Machine-learning estimates, not calculations

According to ML-estimated HSE06, a defect pair of carbon at an interstitial site and cobalt at an interstitial site in diamond cubic Si [Fd-3m] (remark: shallow levels aren't counted) has an ε(0/−1) − E_v of 0.87 eV.
At the surrogate HSE06 level, a defect pair of oxygen incorporated on the silicon sublattice and palladium incorporated on the silicon sublattice in 4H-SiC (remark: shallow levels aren't counted) shows an ε(+2/+1) − E_v of 0.25 eV.